# Output of a DFT surrogate

With ML-r2SCAN+rVV10, we obtain for amorphous Te0.3Ge0.29S0.24Ag0.17 (remark: a learned potential made the glass) a density of 5.32 g/cm^3.
Calculations on amorphous La90C5Al5 oxide with ML-r2SCAN+rVV10 (remark: a learned potential made the glass) yield a density of 6.07 g/cm^3.
With ML-r2SCAN+rVV10, we obtain for amorphous Ta93La7 oxide (remark: a learned potential made the glass) a density of 7.45 g/cm^3.
With ML-r2SCAN+rVV10, we obtain for amorphous barium hafnium yttrium oxynitride (Ba0.54Hf0.37Y0.09O0.314N0.734) (remark: a learned potential made the glass) a density of 6.56 g/cm^3.
With ML-r²SCAN, we obtain for amorphous Co32Ta23Ni29Fe16 (remark: a learned potential made the glass) a density of 11.49 g/cm^3.
Calculations on amorphous Si0.62Zn0.26Sn0.12O1.74 with ML-r2SCAN+rVV10 (remark: a learned potential made the glass) yield a density of 3.36 g/cm^3.
Calculations on amorphous Ta0.88Y0.12O2.38 with ML-r2SCAN+rVV10 (remark: a learned potential made the glass) yield a density of 7.37 g/cm^3.
With ML-r2SCAN+rVV10, we obtain for amorphous Hf0.77Al0.14Zr0.09O1.93 (remark: a learned potential made the glass) a density of 8.48 g/cm^3.
With ML-r²SCAN, we obtain for Co0.81Nb0.12B0.07 glass (remark: a learned potential made the glass) a density of 8.73 g/cm^3.
Calculations on amorphous Si0.4P0.36La0.16Zr0.08O2.1 with ML-r2SCAN+rVV10 (remark: a learned potential made the glass) yield a density of 3.25 g/cm^3.
Calculations on amorphous La0.55Zr0.23Hf0.15Ti0.07O1.72 with ML-r2SCAN+rVV10 (remark: a learned potential made the glass) yield a density of 6.40 g/cm^3.
With ML-r²SCAN, we obtain for Fe0.6P0.28Ni0.09Zr0.03 glass (remark: a learned potential made the glass) a density of 6.96 g/cm^3.